ML-r2SCAN+U gives K4ZrMoSe4O19 (space group C2/c) a mean electron effective mass of 7.8 m_e.